# Estimates from a network trained on simulations for possibly hypothetical materials

crystal; space group; functional; reflectivity (650 nm) [%]
LaCuAgAl; F-43m, cubic; ML-DFT (r2SCAN); 63
Ga5Ir; P4/mmm, tetragonal; ML-DFT (r2SCAN); 63
MgRu2Al3; P4/mmm, tetragonal; ML-DFT (r2SCAN); 50
Ca4MgZn; P4/mmm, tetragonal; ML-DFT (r2SCAN); 78
Mg4Cr2Ga5Cu5B4; P2_1/m, monoclinic; ML-DFT (r2SCAN); 60
Pd3In8Al; Pm-3m, cubic; ML-DFT (r2SCAN); 69
Y8GeAs3Te3; R-3m, rhombohedral; ML-r²SCAN+rVV10; 27
RhPtAgIn; Cm, monoclinic; ML-DFT (r2SCAN); 58